Approximate values: calculated results with some random noise added.

Next is the Ca_Zr–Nb_Zr complex in monoclinic zirconia (remark: the host may rearrange around Ca_Zr–Nb_Zr(+1)), where approximate r²SCAN puts the (+/-) transition level above the valence band at 0.11 eV.
With the approximate r²SCAN functional, the (+/-) transition level above the valence band for the P_C–V_C complex in 4H-silicon carbide works out to 1.81 eV.
The approximate HSE number for the (+/0) donor level above the valence band of the Ga_Al–Ga_Al complex in alpha-alumina (R-3c) is 0.49 eV.
Based on approximate r²SCAN, the (3+/+) transition level above the valence band for the N_O–S_O complex in β-gallium oxide is estimated at about 0.05 eV.
Modelling the C_S–N_S complex in tungstenite (tungsten disulfide) (P63/mmc) (remark: C_S–N_S(-2) has its parts in two layers; C_S–N_S(-3) has its parts in two layers; at or just beyond a band edge in HSE06) with approximate r²SCAN, one finds that the (2-/3-) triple acceptor level above the valence band is about 1.44 eV.
Question: For the Te_As–H_i complex in gallium arsenide, what is the (2+/0) transition level above the valence band in approximate HSE? Answer: 0.12 eV.
Based on approximate HSE, the (2+/+) double donor level above the valence band for the Si_N–Ti_Si complex in beta-silicon nitride is estimated at about 1.1 eV.
For the Ta_W–V_W complex in 2H-tungsten diselenide (remark: at or just beyond a band edge in HSE06), we find the approximate HSE (+/0) donor level above the valence band to be about 0.19 eV.
At the approximate HSE level, the (5+/3+) transition level above the valence band for the Mg_Zr–N_O complex in monoclinic zirconia (remark: Mg_Zr–N_O(+5) has rearranged away from the named sites; Mg_Zr–N_O(+5) may not be converged) is 1.2 eV.
Result for the Ti_Hf–H_i complex in hafnon (hafnium silicate), approximate HSE level, (2-/3-) triple acceptor level above the valence band: about 6.3 eV.
